Estimates, from a fitted model

# ML-estimated C11 [GPa]; ML-estimated Debye θ [K]; ML-estimated bulk modulus [gigapascals]; ML-estimated melting point [K]; ML-estimated Young's modulus [GPa]
ZrTe12 52 156 24 819 38
BrCl16LiMn2Na12 42 272 26 781 30
Ga0.08Cr1.92O3 360 700 230 2352 290
AgCl6Cs2Tl 38 154 25 725 25
SmRu4Sn12 170 255 100 1400 120
ErMo2 210 271 150 2091 130
CrCu2NbO6 250 474 140 1609 170
CuGe 150 330 100 735 120
BiNi2Zr2 (space group #136) 190 283 130 1616 140
Nb2.3Ni0.7 330 360 200 1784 230
AuO 120 185 80 1020 58
IrMoO4 (space group I41md) 450 452 270 1611 230
FeGdS2 120 289 75 1659 100
Ni3.04Ga0.88Fe0.02Co0.06 230 425 180 1405 210
Mo3Sb4.5Te2.5 170 276 100 1469 140
AuGe4 120 230 80 640 68